## non-crystalline Zr-Si-Y-O-N (cation ratio Zr:Si:Y = 50:41:9, N/(N+O) = 0.46)
ML-r2SCAN with HSE06's shift results
remark: a learned potential made the glass; this method failed a lab check
estimated optical band gap (Tauc): 3.5 eV

## non-crystalline Te-Al-O-N (cation ratio Te:Al = 95:5, N/(N+O) = 0.43)
ML-r2SCAN with HSE06's shift results
remark: a learned potential made the glass; this method failed a lab check
estimated optical band gap (Tauc): 2.6 eV

## non-crystalline La-Hf-Y-O-N (cation ratio La:Hf:Y = 60:21:19, N/(N+O) = 0.12)
ML-r2SCAN with HSE06's shift results
remark: a learned potential made the glass; this method failed a lab check
estimated optical band gap (Tauc): 3.7 eV

## non-crystalline SiBGeO<sub>x</sub> (Si:B:Ge = 66:18:16)
ML-r2SCAN with HSE06's shift results
remark: a learned potential made the glass; this method failed a lab check
estimated optical band gap (Tauc): 6.5 eV

## non-crystalline Si-Mg-O-N (cation ratio Si:Mg = 59:41, N/(N+O) = 0.06)
ML-r2SCAN with HSE06's shift results
remark: a learned potential made the glass; this method failed a lab check
estimated optical band gap (Tauc): 5.8 eV

## non-crystalline TaPbTiO<sub>x</sub> (Ta:Pb:Ti = 49:26:25)
ML-r2SCAN with HSE06's shift results
remark: a learned potential made the glass; this method failed a lab check
estimated optical band gap (Tauc): 4.0 eV

## amorphous Bi88Ba12 oxide
ML-r2SCAN with HSE06's shift results
remark: a learned potential made the glass; this method failed a lab check
estimated optical band gap (Tauc): 2.9 eV

## non-crystalline hafnium calcium silicon oxide (Ca/(Hf+Ca+Si) = 0.08, Si/(Hf+Ca+Si) = 0.05)
ML-r2SCAN with HSE06's shift results
remark: a learned potential made the glass; this method failed a lab check
estimated optical band gap (Tauc): 5.6 eV

## amorphous Si66Te23B11 oxide
ML-r2SCAN with HSE06's shift results
remark: a learned potential made the glass; this method failed a lab check
estimated optical band gap (Tauc): 4.3 eV

## amorphous Zr55Cu30Hf15 oxide
ML-r2SCAN with HSE06's shift results
remark: a learned potential made the glass; this method failed a lab check
estimated optical band gap (Tauc): 4.3 eV

## non-crystalline indium hafnium titanium oxide (Hf/(In+Hf+Ti) = 0.15, Ti/(In+Hf+Ti) = 0.07)
ML-r2SCAN with HSE06's shift results
remark: a learned potential made the glass; this method failed a lab check
estimated optical band gap (Tauc): 2.8 eV

## non-crystalline Hf–In–Se (42 at.% Hf, 19 at.% In and 39 at.% Se)
ML-r2SCAN with HSE06's shift results
remark: a learned potential made the glass; this method failed a lab check
estimated optical band gap (Tauc): 2.0 eV

## non-crystalline Si–Se–S (39 at.% Si, 12 at.% Se and 49 at.% S)
ML-r2SCAN with HSE06's shift results
remark: a learned potential made the glass; this method failed a lab check
estimated optical band gap (Tauc): 2.9 eV

## non-crystalline Zr–As–S (62 at.% Zr, 4 at.% As and 34 at.% S)
ML-r2SCAN with HSE06's shift results
remark: a learned potential made the glass; this method failed a lab check
estimated optical band gap (Tauc): 3.0 eV

## amorphous As25Ag7S68
ML-r2SCAN with HSE06's shift results
remark: a learned potential made the glass; this method failed a lab check
estimated optical band gap (Tauc): 1.8 eV

## non-crystalline Nb–Ge–S (89 at.% Nb, 7 at.% Ge and 4 at.% S)
ML-r2SCAN with HSE06's shift results
remark: a learned potential made the glass; this method failed a lab check
estimated optical band gap (Tauc): 2.8 eV